Task: estimate the ML-r2SCAN meta-GGA result for Gd1 Mn3 O1 [No. 1].
Answer: net spin moment 0.001 μB per atom

Q: What does ML-r2SCAN meta-GGA give for Sr2YTaO6 [I4/m]?
A: The net spin moment is 0.000 μB per atom.

Task: estimate the ML-r2SCAN meta-GGA result for ZnIn7Cr12O48 [P1].
Answer: net spin moment 0.035 μB per atom

Q: What does ML-r2SCAN meta-GGA give for Au1 Hf3 Mn1 Sc1 [No. 160]?
A: The net spin moment is 0.001 μB per atom.

Task: estimate the ML-r2SCAN meta-GGA result for B12 H12 Hf1 [No. 159].
Answer: net spin moment 0.002 μB per atom

Q: What does ML-r2SCAN meta-GGA give for Ir9 Mn2 Zr1 [No. 123]?
A: The net spin moment is 0.002 μB per atom.

Q: What does ML-r²SCAN+U give for Fe4 Mo5 O30 Pt1 Sr10 [No. 2]?
A: The net spin moment is 0.128 μB per atom.

Q: What does ML-r2SCAN meta-GGA give for BaMg2F7 [Cmmm]?
A: The net spin moment is 0.091 μB per atom.